Surrogate-model predictions for possibly hypothetical materials (not calculations).

Within ML-r2SCAN with HSE06 band edges, Vac<sub>O</sub> in MgBeO<sub>2</sub> (magnesium beryllium oxide) (space group P4<sub>1</sub>2<sub>1</sub>2) (in the growth limit that most favours this defect) (remark: further charges may be stable) is found to have a formation energy (E<sub>F</sub> = E<sub>g</sub>/2) of 1.1 eV.
Within ML-r2SCAN with HSE06 band edges, Hf on Sn's site in BeSnP2 (space group I-42d) (in the growth that favours it most) (remark: further charges may be stable) is found to have a formation energy (E<sub>F</sub> = E<sub>g</sub>/2) of 1.8 eV.
Within ML-r2SCAN with HSE06 band edges, O<sub>i</sub> in Ba1 O6 S1 Te1 (space group P-42<sub>1</sub>m) (in the growth limit that most favours this defect) (remark: further charges may be stable) is found to have a formation energy (E<sub>F</sub> = E<sub>g</sub>/2) of 1.6 eV.
Mg<sub>Cd</sub> in ordered Mg<sub>0.25</sub>Cd<sub>0.75</sub>Te (space group P-4m2) (in the growth limit that most favours this defect) was studied in ML-r2SCAN+rVV10 with HSE06 band edges (remark: further charges may be stable), where its formation energy (E<sub>F</sub> = E<sub>g</sub>/2) equals 0.0 eV.
Within an ML model of the study of a defect (r2SCAN, against HSE06's band edges), Cr<sub>Ge</sub> in magnesium metagermanate (space group Cmcm) (remark: further charges may be stable) is found to have a mid-gap defect formation energy in the most favourable chemical-potential limit of 0.2 eV.
N<sub>As</sub> in boron monoarsenide (space group F-43m) (in the growth limit that most favours this defect) was studied in ML-r2SCAN with HSE06 band edges (remark: further charges may be stable), where its formation energy (E<sub>F</sub> = E<sub>g</sub>/2) equals 4.0 eV.
Within an ML model of the study of a defect (r2SCAN, against HSE06's band edges), H<sub>i</sub> in cadmium orthoborate (space group Pnnm) (remark: further charges may be stable) is found to have a mid-gap defect formation energy in the most favourable chemical-potential limit of 0.4 eV.
Ge<sub>As</sub> in boron arsenate (space group P3<sub>1</sub>21) (in the growth limit that most favours this defect) was studied in ML-r2SCAN with HSE06 band edges (remark: further charges may be stable), where its formation energy (E<sub>F</sub> = E<sub>g</sub>/2) equals 0.9 eV.
As<sub>Te</sub> in BaPdTe (barium palladium telluride) (space group I4<sub>1</sub>md) (in the growth limit that most favours this defect) was studied in ML-r2SCAN+rVV10 with HSE06 band edges (remark: further charges may be stable), where its formation energy (E<sub>F</sub> = E<sub>g</sub>/2) equals 0.5 eV.
Within an ML model of the study of a defect (r2SCAN, against HSE06's band edges), Ge<sub>P</sub> in Cu3 P1 S2 Se2 (space group Pmn2<sub>1</sub>) (remark: further charges may be stable) is found to have a mid-gap defect formation energy in the most favourable chemical-potential limit of -0.1 eV.
Within ML-r2SCAN+rVV10 with HSE06 band edges, S<sub>F</sub> in (pentafluorophenyl)silver(I) (space group Cmcm) (in the growth limit that most favours this defect) (remark: further charges may be stable) is found to have a formation energy (E<sub>F</sub> = E<sub>g</sub>/2) of 0.7 eV.
O<sub>i</sub> in Sc<sub>2</sub>TiO<sub>5</sub> (scandium titanium oxide) (space group Pnma) (in the growth limit that most favours this defect) was studied in ML-r2SCAN with HSE06 band edges (remark: further charges may be stable), where its formation energy (E<sub>F</sub> = E<sub>g</sub>/2) equals 1.8 eV.
Al<sub>C</sub> in C<sub>8</sub>H<sub>8</sub>O<sub>5</sub> (space group P-1) (in the growth limit that most favours this defect) was studied in ML-r2SCAN with HSE06 band edges (remark: further charges may be stable), where its formation energy (E<sub>F</sub> = E<sub>g</sub>/2) equals 4.1 eV.
H<sub>i</sub> in elemental silicon (space group Fd-3m) (in the growth limit that most favours this defect) was studied in ML-r2SCAN with HSE06 band edges (remark: further charges may be stable), where its formation energy (E<sub>F</sub> = E<sub>g</sub>/2) equals 2.1 eV.
Within ML-r2SCAN+rVV10 with HSE06 band edges, B<sub>Ge</sub> in ordered GeSe<sub>0.5</sub>S<sub>0.5</sub> (space group Pmc2<sub>1</sub>) (in the growth limit that most favours this defect) (remark: further charges may be stable) is found to have a formation energy (E<sub>F</sub> = E<sub>g</sub>/2) of 1.8 eV.
O<sub>i</sub> in lanthanum gallium oxide (space group Pnma) (in the growth limit that most favours this defect) was studied in ML-r2SCAN with HSE06 band edges (remark: further charges may be stable), where its formation energy (E<sub>F</sub> = E<sub>g</sub>/2) equals 3.2 eV.